Surrogate-model predictions

compound	symmetry	system	theory	remark	result
monoclinic ZrO2	-	nearest-neighbour pair of Ta on the Zr sublattice and a single W atom replacing Zr	estimated HSE06	-	fixed-charge binding energy (q = -1) 0.15 eV
4H-SiC	P63mc	C atom occupying a Si site next to a Na_i interstitial	estimated HSE06	-	complex binding energy for total charge -1 0.67 eV
zinc-blende AlAs	-	extra F atom between lattice sites adjacent to Be substituting for Al	ML-HSE06	shallow levels aren't counted	0/-2 transition level relative to the CBM (downward) 0.92 eV
β-Ga2O3	-	cobalt interstitial beside beryllium in place of one gallium atom	ML-HSE06	shallow levels aren't counted	thermodynamic +1/0 level above the valence band 3.12 eV
α-quartz SiO2	-	P on the Si site next to interstitial Cu	estimated HSE06	-	binding energy (positive if they attract) (Fermi level at the valence band's top) -2.03 eV
hexagonal GaN	-	complex of Al substituting for Ga and a Na atom occupying a Ga site	surrogate HSE06	shallow levels aren't counted	E_C − ε(+1/0) 3.08 eV
zinc-blende ZnSe	-	vacancy of Se next to interstitial Ni	ML-HSE06	shallow levels aren't counted	+2/0 level relative to the VBM 1.28 eV
crystalline InGaZnO4, with Ga and Zn ordered in rows	-	Ag at a site normally held by Ga adjacent to the Cd-on-Zn substitution	estimated HSE06	shallow levels aren't counted	transition level above valence band (+1/0) 0.48 eV
WS2	P63/mmc	migration of interstitial Hf, bulk 2H, charge +4	ML-estimated HSE06	-	migration barrier 1.49 eV
wurtzite AlN	-	first-neighbour pair formed by the N monovacancy and one Li atom in an interstitial position	estimated HSE06	shallow levels aren't counted	transition level above valence band (+2/+1) 3.18 eV
GeO2	P42/mnm	S_O-V_O pair, q = 0, rutile	estimated HSE06	-	migration barrier 3.87 eV
cubic GaP	-	interstitial iron beside zinc substituting for gallium	surrogate HSE06	-	binding energy evaluated at the valence band's top 0.61 eV
zinc-blende SiGe	-	B_Ge-La_Si complex, an ordered alloy	ML-estimated HSE06	-	charge-conserving binding energy for B_Ge(-1) + La_Si(+1) → B_Ge–La_Si(0) 0.98 eV
beta-Si3N4	-	In_Si-Zr_Si pair	surrogate HSE06	-	pair binding energy at total charge -1 -0.08 eV
polar orthorhombic HfO2	-	Zr substituting for Hf paired with Be substituting for Hf at nearest-neighbour distance	surrogate HSE06	-	binding energy of the neutral pair 0.19 eV
rutile TiO2	P42/mnm	F atom occupying an O site next to a Sr atom occupying a Ti site	ML-HSE06	-	binding energy evaluated at mid-gap 0.31 eV